Output of a DFT surrogate for real and hypothetical materials

At the ML-r²SCAN level, monoclinic iron nickel antimonide FeNiSb6 (#12) shows a Drude plasma frequency of 0.87 eV.

According to ML-r²SCAN, hexagonal Y3Si4Ge2 (#189) has a Drude plasma frequency of 4.02 eV.